## Hf<sub>2</sub>PdBa<sub>3</sub>O<sub>9</sub> (space group P-3m1, no. 164)
ML-r2SCAN results
magnetic moment per atom: 0.000 Bohr magnetons per atom

## FeH10As4O16 (space group P-1)
ML-r²SCAN+U+rVV10 shifted to the HSE06 gap results
ideal solar conversion efficiency of a 0.5 micron thick PV cell without phonon-assisted absorption: 0.4 %

## Mn<sub>3</sub>Zr<sub>9</sub>N<sub>2</sub> (space group P-3m1, no. 164)
ML-r2SCAN results
ratio of bulk modulus to shear modulus: 1.66

## La3Y3O8(NO3)2 (space group P-1)
ML-r2SCAN results
Poisson's ratio (μ): 0.306

## Pd<sub>3</sub>As<sub>2</sub>S<sub>8</sub> (space group P-3m1, no. 164)
ML-r²SCAN+rVV10 results
stiffness coefficient c<sub>44</sub>: 12.7 GPa

## TaTiZrCoN<sub>4</sub> (space group R3m, no. 160)
ML-r2SCAN results
volume: 10.6 Å³ per atom

## IrCuGe (space group P4/nmm)
ML-r2SCAN results
stiffness coefficient c<sub>13</sub>: 152 GPa

## triclinic MoO<sub>3</sub>·H<sub>2</sub>O, at a temperature of 300 K
ML-r2SCAN results
median phonon group velocity (heat-carrying modes): 2.51 km s⁻¹

## Cu<sub>2</sub>SrO<sub>3</sub> (space group Immm, no. 71), S interstitial (S<sub>i</sub>)
ML-r²SCAN, against HSE06's band edges results
depth ΔE of the deepest defect level from the closer of E<sub>c</sub> and E<sub>v</sub>: 1.04 eV

## CaMgS<sub>2</sub>O<sub>8</sub> (space group P-4, no. 81)
ML-r²SCAN shifted to the HSE06 gap results
birefringence Δn at 589 nm: 0.0138

## C<sub>18</sub>H<sub>22</sub>N<sub>8</sub>O<sub>2</sub>S<sub>2</sub> (space group P-1, no. 2)
ML-r²SCAN shifted to the HSE06 gap results
estimated blueshift of the absorption onset from the bandgap: 0.057 eV

## HfS<sub>2</sub> (space group P-3m1, no. 164), Ta-for-Hf substitution (Ta<sub>Hf</sub>), at the chemical potential limit most favorable to the defect
ML-r²SCAN+rVV10 with HSE06 band edges results
remark: further charges may be stable
defect formation energy ΔH<sub>D</sub>,q (q = +1, E<sub>F</sub> = E<sub>V</sub>): -0.73 eV

## Rh<sub>5</sub>NiTi<sub>6</sub> (space group Immm, no. 71)
ML-r2SCAN results
visible transmittance T<sub>vis</sub> at a film thickness of 10 nm: 28.7 %

## PdBaTeO<sub>6</sub> (space group P312, no. 149), at a temperature of 300 K
ML-r2SCAN results
cutoff frequency for 90% of the phonon heat transport: 192 cm^-1

## BeRaAsH (space group P3m1, no. 156)
ML-r2SCAN results
estimated E<sub>g</sub>^dir: 2.32 eV

## Rh<sub>4</sub>NbMg<sub>4</sub>Sc (space group P321, no. 150)
ML-r2SCAN results
remark: probably metallic, and in good metals electrons carry most of the heat
minimum lattice thermal conductivity: 0.93 W m⁻¹ K⁻¹

## K3Y3ZrS8 (space group R-3m), at 300 K
ML-r2SCAN results
median phonon group velocity (heat-carrying modes): 2.59 km s⁻¹

## ScGe<sub>2</sub>NbO<sub>8</sub> (space group I-4m2, no. 119)
ML-r2SCAN results
maximum longitudinal piezoelectric stress coefficient: 0.57 C/m²

## Mg2Zr6AgSn3 (space group P4/mmm)
ML-r2SCAN results
ratio of bulk modulus to shear modulus: 2.19

## NiN<sub>2</sub>O<sub>2</sub>F<sub>4</sub> (space group C2/m, no. 12), at a temperature of 300 K
ML-r2SCAN results
phonon thermal conductivity κ<sub>ph</sub> in grains of size 100 nm: 2.63 W m⁻¹ K⁻¹

## SnHfLu<sub>2</sub>O<sub>6</sub> (space group P2<sub>1</sub>/c, no. 14)
ML-r2SCAN results
m<sub>pol</sub> (holes): 3.25 m₀

## AuPt<sub>12</sub>Pd<sub>2</sub>Ir<sub>6</sub>Dy<sub>2</sub>Sm<sub>4</sub> (space group Amm2, no. 38)
ML-r2SCAN results
ρ<sub>0</sub> × λ: 17.8 ×10⁻¹⁶ Ω m²

## Ga<sub>4</sub>Zn<sub>8</sub>VK<sub>2</sub>Sb<sub>3</sub>N<sub>26</sub> (space group P-1, no. 2)
ML-r2SCAN results
volume: 13.3 Å³ per atom

## PtAu8Ga6 (space group R-3)
ML-r2SCAN results
fraction of incident sunlight absorbed by an opaque specimen: 25.5 %